We used a machine-learned model to estimate what the named method would give for every value below; these are not calculations or measurements. Some random noise has been added.

As for the nearest-neighbour configuration of the Te-on-C substitution and Bi occupying one C site in 4H-SiC, the neutral-state binding energy with ML-HSE06 comes out at about -0.49 eV.
Turning to a vacancy on the N sublattice with Pt at a site normally held by B as its nearest neighbour in bulk hexagonal BN, the ML-HSE06 neutral binding energy (referenced to the two isolated neutral defects, positive if pairing is favoured) amounts to 6.38 eV.
Our ML-HSE06 estimate of the defect-pair binding energy (all species neutral, positive for attraction) for wurtzite BeO with the Pd_i defect sitting right next to Bi substituting for O is about 5.8 eV.
We consider Si at a site normally held by Al directly beside the Hf_Al substitutional defect in wurtzite AlN, for which the ML-HSE06 pair binding energy (neutral charge states, negative if unbound) is 0.8 eV.
Our ML-HSE06 estimate of the neutral-pair binding energy for a single Ru adatom as a nearest neighbour of the Ga_W substitutional defect in monolayer WSe2 is 3.66 eV.
Note that the ML-HSE06 neutral-pair binding energy (positive when the pair is more stable than its separate neutral parts) for interstitial Na adjacent to one vanadium atom in an interstitial position in β-Ga2O3 is 0.54 eV.
We consider the nearest-neighbour pair of an added Ag atom on top of the layer and one N atom adsorbed on the sheet in monolayer MoTe2, for which the ML-HSE06 association energy (energy released on pairing, with all species neutral) is 1.86 eV.
